Surrogate-model predictions for known or invented materials (not simulated directly)

Calculations on Rb₃K₂GaMo₄O₁₆ (space group I4̄2d, no. 122) with ML-r2SCAN meta-GGA yield a F_vib including zero-point energy at 100 K of 57 meV/atom. With ML-r2SCAN meta-GGA, we obtain for YB₁₂C₂ (space group Imma, no. 74) a F_vib including zero-point energy at 100 K of 127 meV/atom. With ML-r2SCAN+U, we obtain for LiCoP₄O₁₂ (space group C2/c, no. 15) a F_vib including zero-point energy at 100 K of 98 meV/atom. With ML-r2SCAN+rVV10, we obtain for HoSI (space group Pmmn, no. 59) a F_vib including zero-point energy at 100 K of 18 meV/atom. Calculations on LiYW3O8 (space group P3m1) with ML-r2SCAN+U yield a F_vib including zero-point energy at 100 K of 69 meV/atom. Calculations on Sc₃InS₆ (space group Immm, no. 71) with ML-r2SCAN meta-GGA yield a F_vib including zero-point energy at 100 K of 37 meV/atom. With ML-r2SCAN+U, we obtain for TaGeO₄ (space group C2/m, no. 12) a F_vib including zero-point energy at 100 K of 70 meV/atom. Calculations on Ge7In (space group Fm-3m) with ML-r2SCAN meta-GGA yield a F_vib including zero-point energy at 100 K of 23 meV/atom. With ML-r2SCAN+U+rVV10, we obtain for CoOF3 (space group P-1) a F_vib including zero-point energy at 100 K of 54 meV/atom. With ML-r2SCAN+rVV10, we obtain for YTaCuF₁₁ (space group P1̄, no. 2) a F_vib including zero-point energy at 100 K of 52 meV/atom. With ML-r2SCAN meta-GGA, we obtain for HfWO₅ (space group C2/c, no. 15) a F_vib including zero-point energy at 100 K of 67 meV/atom. Calculations on HfMoP (space group P-62m) with ML-r2SCAN meta-GGA yield a F_vib including zero-point energy at 100 K of 39 meV/atom. Calculations on Ba2CaHgCr2F14 (space group C2/c) with ML-r2SCAN+U yield a F_vib including zero-point energy at 100 K of 44 meV/atom. Calculations on SrCaU₂O₈ (space group P1̄, no. 2) with ML-r2SCAN meta-GGA yield a F_vib including zero-point energy at 100 K of 57 meV/atom. Calculations on KNaLiP₇ (space group Pbca, no. 61) with ML-r2SCAN meta-GGA yield a F_vib including zero-point energy at 100 K of 41 meV/atom. Calculations on MgInSi3AgTe9 (space group P-3m1) with ML-r2SCAN+rVV10 yield a F_vib including zero-point energy at 100 K of 18 meV/atom. With ML-r2SCAN meta-GGA, we obtain for Sn₂GeO₆ (space group Pbcn, no. 60) a F_vib including zero-point energy at 100 K of 74 meV/atom. With ML-r2SCAN meta-GGA, we obtain for BaPr₂NiO₅ (space group P4/mbm, no. 127) a F_vib including zero-point energy at 100 K of 47 meV/atom. With ML-r2SCAN meta-GGA, we obtain for Pd₂VO₂F₅ (space group P1̄, no. 2) a F_vib including zero-point energy at 100 K of 57 meV/atom. Calculations on Mg(VO)₂(NO₄)₂ (space group P2₁/c, no. 14) with ML-r2SCAN+U yield a F_vib including zero-point energy at 100 K of 96 meV/atom. With ML-r2SCAN meta-GGA, we obtain for AgLaTe2O8 (space group Cmmm) a F_vib including zero-point energy at 100 K of 58 meV/atom. Calculations on OsNF (space group P1̄, no. 2) with ML-r2SCAN+rVV10 yield a F_vib including zero-point energy at 100 K of 71 meV/atom. With ML-r2SCAN meta-GGA, we obtain for Ca5Sn2P6 (space group Pbam) a F_vib including zero-point energy at 100 K of 32 meV/atom. Calculations on CaGa₂P₂O₇ (space group R32, no. 155) with ML-r2SCAN meta-GGA yield a F_vib including zero-point energy at 100 K of 78 meV/atom.